# Properties predicted by machine learning for real and hypothetical materials (not first-principles results)

## Ca2Ti5Ga4SnIr5 (P4mm)
ML-r2SCAN results
plasma frequency: 2.43 eV

## HfO2 with an AuSb metal gate
ML-r2SCAN results
remark: a learned potential made the glass; this method failed a lab check
effective work function: 4.57 eV

## K3PaSn2S6 (I-4m2)
ML-r2SCAN results
formation energy: -1.31 eV per atom

## β-Al0.5In0.25Ga1.25O3–β-Al1.25In0.5Ga0.25O3 heterointerface grown on β-Al0.5Ga1.5O3(001)
an ML model of a dielectric-dependent hybrid + SOC results
remark: this method failed a lab check
hole barrier from the first layer into the second: 0.14 eV

## BiTeP2IO10 (No. 62)
ML-r2SCAN results
electronic permittivity by r2SCAN: 3.90

## CsBiCuCl5 (No. 15)
ML-r2SCAN results
electronic permittivity by r2SCAN: 3.97

## SrTi7N8 (No. 225)
ML-r2SCAN results
bulk modulus: 251 GPa

## Hf2ZnAs (P21/m)
ML-r2SCAN results
predicted band gap: 0.00 eV

## Sn(100) on AlF3(11−20) (rhombohedral trifluoride structure)
ML-r2SCAN+rVV10 with HSE06 band edges results
electron barrier: 1.35 eV

## Ra4CaTi5O15 (R-3m), (01-15) surface
ML-r2SCAN results
surface energy: 0.99 J/m²

## In0.9375Al0.0625As–In0.875Ga0.125As0.75Sb0.25 heterointerface grown on GaSb(001)
ML-HSE06 + SOC results
remark: this method failed a lab check
electron barrier from the first layer into the second: 0.00 eV

## Co2RuN3 (No. 44), (010)-oriented surface
ML-RPBE results
adsorption energy of H by RPBE: -0.48 eV

## AlAs0.0625Sb0.9375–In0.3125Al0.6875As0.5Sb0.5 heterointerface grown on InP(110)
ML-HSE06 + SOC results
remark: this method failed a lab check
electron barrier from the first layer into the second: 0.12 eV

## LaNbO4 (No. 15), Nb(i)
ML-r2SCAN with HSE06 band edges results
remark: further charges may be stable
transition level above valence band (0/-1): 4.43 eV

## BaCd2Bi2 (No. 146), C(Bi)
ML-HSE06 results
remark: further charges may be stable
transition level above valence band (0/-1): 0.02 eV

## K8Ti4AgAs8Au (No. 15)
ML-r2SCAN results
shear modulus: 12.7 GPa

## In0.375Ga0.625As0.625P0.375–In0.25Al0.5625Ga0.1875As0.75P0.25 heterointerface grown on GaAs(001)
ML-HSE06 + SOC results
remark: this method failed a lab check
electron barrier from the first layer into the second: 0.38 eV

## AuTa2 (No. 225), (Au_Ta + Ta_Au) defect complex, charge: 0
ML-r2SCAN results
energy to exchange two nearby atoms: 0.99 eV

## Lu2Mo4Se15 (No. 14)
ML-r2SCAN results
remark: without LO-TO splitting
highest zone-center phonon frequency: 323 cm⁻¹

## Pt(001) on KBr(001) (rock salt structure)
ML-r2SCAN+rVV10 with HSE06 band edges results
electron barrier: 2.69 eV

## non-crystalline Si17Te25Se58
ML-r2SCAN results
remark: a learned potential made the glass
static dielectric constant: 10.8

## Ir5Ge3 (No. 140), neutral V(Ge), Ge-rich regime
ML-r2SCAN results
formation energy: 0.72 eV

## SeGe3 (No. 115), neutral V(Ge), Ge-rich regime
ML-r2SCAN results
formation energy: 1.36 eV

## AgSi23O48 (No. 32)
ML-r2SCAN results
mean lattice thermal conductivity with one isotope of each element at 300 K by the Boltzmann equation in r2SCAN: 2.25 W/(m K)